Machine-learning estimates, not calculations

bixbyite diindium trioxide, defect pair of a native oxygen interstitial and substitutional fluorine on the oxygen site by surrogate HSE06 -> complex binding energy ((F_O–O_i)^{•} from F_O^{•} + O_i^{×}, positive if bound) 0.21 eV
2H-tungsten(IV) selenide, defect pair of substitutional phosphorus on the tungsten site and substitutional lanthanum on the tungsten site by estimated HSE06 -> complex binding energy ((La_W–P_W)′′ from La_W′ + P_W′, positive if bound) 0.23 eV
2H-moly disulfide (P6_3/mmc, No. 194), defect pair of substitutional potassium on the molybdenum site and substitutional carbon on the molybdenum site by ML-predicted HSE06 -> complex binding energy ((C_Mo–K_Mo)′ from C_Mo^{×} + K_Mo′, positive if bound) 2.05 eV
hexagonal lanthanum sesquioxide, defect pair of a potassium interstitial defect and an oxygen vacancy defect by estimated HSE06 -> complex binding energy ((Vac_O–K_i)^{•••} from Vac_O^{••} + K_i^{•}, positive if bound) -0.05 eV
rutile titanium(IV) oxide (P4_2/mnm, No. 136), molybdenum interstitial migration, 2+ charge state by ML-r2SCAN -> migration barrier 1.65 eV
β-Ga2O3 (C2/m), Ta on Ga's site next to interstitial Co by estimated HSE06 -> complex binding energy (Fermi energy at the conduction band edge, positive if bound) 0.18 eV
monoclinic hafnium(IV) oxide (P2_1/c, No. 14), defect pair of a lithium interstitial defect and substitutional niobium on the hafnium site by ML-predicted HSE06 -> complex binding energy ((Nb_Hf–Li_i)′′ from Nb_Hf′ + Li_i′, positive if bound) 0.12 eV
zinc-blende indium monophosphide (F-43m, No. 216), selenium interstitial migration, 2- charge state by estimated HSE06 -> migration barrier 1.09 eV